Machine-learning estimates for possibly hypothetical materials (not simulated directly)

Task: estimate the ML-r2SCAN result for gadolinium borate (GdBO3) (P-1).
Answer: maximum longitudinal phonon frequency at the Gamma point 1447 cm⁻¹